Estimated by a model fitted to DFT

Crystal; Functional; Remark; Result
K2PtS2 (001)/Sr3P2O8 (0001) interface; surrogate r²SCAN+rVV10; -; work of interfacial separation 0.57 J m-2
RuO2 (100)/NbB (111) interface; surrogate r²SCAN+rVV10; -; work of interfacial separation 4.2 J m-2
Ag3PS4 (100)/CaSe (100) interface; surrogate r²SCAN+rVV10; -; work of interfacial separation 0.57 J m-2
Pm-3m SrTl(110) on Cc Cu2GeSe3(010); surrogate r²SCAN+rVV10; this method failed a lab check: work of separation; work of interfacial separation 1.59 J m-2
ErSb (100)/LaRu2 (100) interface; surrogate r²SCAN+rVV10; -; work of interfacial separation 2.13 J m-2
C49-type TiSi2 (010) covered by Pd (001); surrogate r²SCAN+rVV10; this method has passed no lab check, and failed one on pairs that react; work of separation (WoS) 4.52 J m-2
Pt3Sn(111) on BaO-ended BaZrO3(001) (cubic perovskite structure); surrogate r²SCAN+rVV10; this method failed a lab check: a work of adhesion's change between two substrates; work of separation (WoS) 0.88 J m-2
Pnma TiSi(210) on P2/c ZnWO4(010); surrogate r²SCAN+rVV10; this method failed a lab check: work of separation; work of interfacial separation 1.1 J m-2
Cmcm HfTe5(010) on Im-3m Fe(110); surrogate r²SCAN+rVV10; -; work of interfacial separation 1.52 J m-2
NbAu2 (10-10)/LaCuO3 (11-20) interface; surrogate r²SCAN+rVV10; -; work of interfacial separation 4.82 J m-2
P6/mmm HfB2(10-11) on C2/m TaAs2(10-1); surrogate r²SCAN+rVV10; -; work of interfacial separation 1.97 J m-2
Pt3Si (10-1)/LaScO3 (001) interface; surrogate r²SCAN+rVV10; this method failed a lab check: work of separation; work of interfacial separation 1.76 J m-2
P-3m1 SiTe2(0001) on Fddd TiSi2(001); surrogate r²SCAN+rVV10; -; work of interfacial separation 1.22 J m-2
RbBr (100)/SnO2 (100) interface; surrogate r²SCAN+rVV10; -; work of interfacial separation 0.35 J m-2
NbSe3 (001)/HfB2 (10-11) interface; surrogate r²SCAN+rVV10; -; work of interfacial separation 1.72 J m-2
Ni(111) on SiO2(001) (α-cristobalite structure); surrogate r²SCAN+rVV10; this method failed a lab check: a work of adhesion's change between two substrates; work of separation (WoS) 1.92 J m-2
P63/mmc TaS2(0001) on I-42d CuInSe2(103); surrogate r²SCAN+rVV10; this method failed a lab check: work of separation; work of interfacial separation 0.37 J m-2
KHgF3 (100)/MgCl2 (0001) interface; surrogate r²SCAN+rVV10; -; work of interfacial separation 0.23 J m-2
PtCoO2 (0001)/Pd2Si (11-21) interface; surrogate r²SCAN+rVV10; -; work of interfacial separation 5.02 J m-2
HgCdTe2 (112) [zincblende (110)]/CaCN2 (01-12) interface; surrogate r²SCAN+rVV10; -; work of interfacial separation 0.33 J m-2
TmAu (100)/Pb3O4 (100) interface; surrogate r²SCAN+rVV10; this method failed a lab check: work of separation; work of interfacial separation 3.85 J m-2
HoTl (111)/BaAl2O4 (0001) interface; surrogate r²SCAN+rVV10; this method failed a lab check: work of separation; work of interfacial separation 2.58 J m-2
YTaO4 (010)/NaHoS2 (0001) interface; surrogate r²SCAN+rVV10; -; work of interfacial separation 0.41 J m-2
orthorhombic CaSnO3 (001)/CaSnF6 (01-12) interface; surrogate r²SCAN+rVV10; -; work of interfacial separation 1.21 J m-2